The ML-estimated elastic modulus of Li$_{5}$Ni$_{3}$ (room temperature) is 41.3 GPa.